Machine-learning estimates (not first-principles results)

* amorphous lanthanum scandium tantalum oxide (Sc/(La+Sc+Ta) = 0.21, Ta/(La+Sc+Ta) = 0.2): ML-DFT-r2SCAN (remark: a learned potential made the glass) energy of formation -3.40 eV per atom
* (In,Ba)O_x-inserted amorphous SiO2/HfO2 (inserted cations: 75% In, 25% Ba): ML-DFT-r2SCAN (remark: a learned potential made the glass; this method failed a lab check; the HfO2 is largely crystalline) threshold voltage shift -0.603 V
* ZnSi6P2 (space group I4_1/amd, no. 141): ML-DFT-r2SCAN (remark: without LO-TO splitting) highest Γ-point phonon frequency 520 cm⁻¹
* TlV8Sn2Se17 (space group I4/m): ML-DFT-r2SCAN predicted E_g 0.00 eV
* Y3GaS6 (space group Cmc2_1, no. 36), missing S atom (V_S): ML-r²SCAN with HSE06 band edges (remark: further charges may be stable) (0/1+) charge transition level above the VBM 2.78 eV
* Hg4In2As3I5 (space group Amm2): ML-DFT-r2SCAN r2SCAN-calculated ε_inf 7.24
* SiO2(101) (P4_32_12) with a cubic Cu(100) overlayer, coincidence cell 3: ML-r²SCAN+rVV10 with HSE06 band edges (remark: this method failed a lab check) Φ_Bn 3.34 eV
* LuIn7Al24P32 (space group P-43m): ML-DFT-r2SCAN ΔE_f -0.66 eV per atom
* CeAuSb2 (space group Cmcm, no. 63), neutral missing Au atom (V_Au), gold chemical potential at its upper limit: ML-DFT-r2SCAN E_f 0.66 eV
* CdS1−xTex (x = 0.125)/InAs1−xSbx (x = 0.125) heterojunction grown on GaSb(001): ML-HSE06 + spin-orbit coupling (remark: this method failed a lab check) E_v(CdS0.875Te0.125) - E_v(InAs0.875Sb0.125) -0.95 eV
* ordered Cs1.5Rb1.5ErTe3 (space group Fmm2, no. 42), neutral missing Te atom (V_Te), tellurium chemical potential at its upper limit: ML-DFT-r2SCAN E_f 4.15 eV
* K3AlB3P5 (space group R-3, no. 148): ML-DFT-HSE06 electronic contribution to the dielectric constant 4.80